Properties predicted by machine learning for materials that may not exist:

When amorphous Hf50Cu29Si21 oxynitride with 17% N is calculated with ML-r2SCAN+rVV10 (remark: a learned potential made the glass), the E is 121 GPa.
When Se-site Br (BrSe) in In4 Se7 Sn1 (space group Pc) is calculated with ML-r2SCAN+rVV10 with HSE06 band edges (remark: further charges may be stable), the (0/1−) CTL above the VBM is 1.70 eV.